Machine-learning estimates for possibly hypothetical materials

Task: estimate the ML-r2SCAN+U result for Ba3Fe2IrO9 (barium iron iridium oxide) (P-3m1).
Answer: slope of ln(magnetic moment) vs. ln(volume) 0.12

Q: What does ML-r2SCAN meta-GGA give for intermetallic CrMnZr6 (P4/mmm)?
A: The slope of ln(magnetic moment) vs. ln(volume) is 1.08.

Q: What does ML-r2SCAN+U+rVV10 give for Cs2NaMoBr6 (cesium sodium molybdenum bromide) (Cm)?
A: The slope of ln(magnetic moment) vs. ln(volume) is 0.05.

Task: estimate the ML-r2SCAN+U result for CdNi2F6 (cadmium nickel fluoride) (P-31m).
Answer: slope of ln(magnetic moment) vs. ln(volume) 0.00

Q: What does ML-r2SCAN+U+rVV10 give for Rb2CaMn3Cl10 (rubidium calcium manganese chloride) (P42/mmc)?
A: The slope of ln(magnetic moment) vs. ln(volume) is 0.05.

Q: What does ML-r2SCAN meta-GGA give for NbCu2EuSr2O8 (I4/mcm)?
A: The slope of ln(magnetic moment) vs. ln(volume) is 0.09.

Q: What does ML-r2SCAN meta-GGA give for GdCsTe2O8 (C2/c)?
A: The slope of ln(magnetic moment) vs. ln(volume) is -0.02.

Q: What does ML-r2SCAN+U+rVV10 give for CrAs6H18I7 (C2/m)?
A: The slope of ln(magnetic moment) vs. ln(volume) is 0.05.